Estimated by a model fitted to DFT

| Compound | Functional | Remark | Result |
|---|---|---|---|
| Pnnm PtGe2(010) on Pm-3m ZrRh3(110) | ML-predicted r²SCAN+rVV10 | - | interface separation energy 3.7 J/m² |
| hexagonal Cd(0001)/B2 HoMg(100) stack | ML-predicted r²SCAN+rVV10 | - | interface separation energy 1.89 J/m² |
| antiperovskite Ti₃AlC(100)/pyrite-type PdAs₂(100) stack | ML-predicted r²SCAN+rVV10 | - | interface separation energy 2.97 J/m² |
| P42/mnm RuO2(100) on Pnma Sb2S3(101) | ML-predicted r²SCAN+rVV10 | this method failed a lab check: work of separation | interface separation energy 0.72 J/m² |
| tetragonal NbP(001)/bcc V(100) stack | ML-predicted r²SCAN+rVV10 | - | interface separation energy 4.64 J/m² |
| cubic LaMg(100)/hexagonal LaSeF(10-12) stack | ML-predicted r²SCAN+rVV10 | this method failed a lab check: work of separation | interface separation energy 1.4 J/m² |
| cubic YPd₃(111)/cubic SrPd₂(111) stack | ML-predicted r²SCAN+rVV10 | - | interface separation energy 2.68 J/m² |
| Al(001) on Ta₃N₅(110) (pseudobrookite type) | ML-predicted r²SCAN+rVV10 | this method failed its lab check | work of interfacial separation per unit area 1.38 J/m² |